Estimated by a model fitted to DFT

formula, case, functional, result
baddeleyite-type hafnium dioxide, Ba incorporated on the Hf sublattice next to a vanadium interstitial, surrogate DFT-HSE06, association energy (isolated defects minus complex) for (Ba_Hf-vanadium_i)^- formed from Ba_Hf^2- + vanadium_i^+ 0.95 eV
β-Ga2O3, substitutional Sn on the Ga site as a nearest neighbour of the W-on-Ga substitution, ML-estimated HSE06, pair binding energy at total charge +1 -0.06 eV
4H-SiC, substitutional B on the C sublattice paired with Mg substituting for C, surrogate HSE06, pair binding energy at total charge -2 0 eV